Machine-learning estimates, not calculations

B on Hf's site next to Mo on Hf's site in monoclinic HfO2 (space group P21/c) was studied in estimated HSE06 (remark: shallow levels aren't counted), where its (2+/1+) double donor level above the valence band equals 0.54 eV. Within ML-predicted HSE06, P on Si's site next to interstitial Mn in 4H-SiC (space group P63mc) is found to have a binding energy Eb (EF at the CBM, energy cost of separating the pair) of 0.74 eV. A Mg atom occupying an Al lattice site adjacent to Be in an interstitial position in θ-Al2O3 was studied in ML-estimated HSE06, where its binding energy Eb (Mg_Al′ + Be_i^{×} → (Mg_Al-Be_i)′, energy cost of separating the pair) equals 0.29 eV.